Compound & Symmetry & System & Theory & Remark & Ionization potential [eV] \\
\hline
(001)-oriented As2H3NaO7 surface & C2/m & from the bulk band edges & ML-HSE & - & 8.53 \\
(20-1)-oriented CoO8P2V surface & P21/m & from the bulk band edges & ML-r2SCAN+U & - & 7.83 \\
(100)-oriented Ge4N6Sr11 surface & P4/nbm & from the bulk band edges & ML-HSE & - & 2.58 \\
(01-12)-oriented B4O26Sr8W3Y2 surface & R-3m & from the bulk band edges & ML-HSE & - & 6.55 \\
(0001)-oriented Bi2Ca2Te5 surface & P-3m1 & from the bulk band edges & ML-HSE & - & 5.55 \\
RbOH & P21/c & (11-2) surface, from the bulk band edges & ML-HSE & - & 4.92 \\
(31-3)-oriented Mg4O5Zn surface & C2/m & from the bulk band edges & ML-r²SCAN & - & 5.20 \\
(10-11)-oriented CaCd2P2 surface & P-3m1 & from the bulk band edges & ML-r²SCAN & - & 4.03 \\
(001)-oriented HfRb2Se3 surface & P21/m & from the bulk band edges & ML-HSE & - & 3.98 \\
(10-11)-oriented Gd6IrO12 surface & R-3 & from the bulk band edges & ML-r²SCAN & - & 5.73 \\
(010)-oriented K3P2S8Sm surface & C2/c & from the bulk band edges & ML-r2SCAN+rVV10 & 4f levels left out & 4.66 \\
Mg6Sn2Bi5Se9F13 & C2/m & (11-1) surface, from the bulk band edges & ML-r2SCAN+rVV10 & - & 5.00 \\
(100)-oriented BiGa3O6 surface & Pbca & from the bulk band edges & ML-HSE & - & 6.68 \\
(11-20)-oriented Ca4Ge5O23Sr3Ti3 surface & R3c & from the bulk band edges & ML-r²SCAN & - & 6.58 \\
(110)-oriented BrInO7Y2 surface & I4mm & from the bulk band edges & ML-HSE & - & 6.82 \\
(010)-oriented Co2S5Sn surface & P21212 & from the bulk band edges & ML-HSE & - & 6.27 \\
(120)-oriented Ac2Cu4Nb2O11 surface & P21/c & from the bulk band edges & ML-HSE & - & 5.41 \\
(102)-oriented AgO5SeV surface & Pbcm & from the bulk band edges & ML-HSE & - & 7.36 \\
(11-2)-oriented Al2CoO6Ra2 surface & C2/m & from the bulk band edges & ML-r2SCAN+U & - & 4.46 \\
Ni2HfZrS6 & Fdd2 & (010) surface, from the bulk band edges & ML-HSE & - & 6.68 \\
Mg6WO8 & Cmmm & (201) surface, from the bulk band edges & ML-r²SCAN & - & 3.07 \\
Cs2RaO2 & R-3m & (01-18) surface, from the bulk band edges & ML-r²SCAN & - & 2.03 \\
(001)-oriented AgK2NbS4 surface & Fddd & from the bulk band edges & ML-HSE & - & 5.50 \\
(1-10)-oriented Bi4O15TeW2 surface & P1 & from the bulk band edges & ML-r2SCAN+U & - & 6.94 \\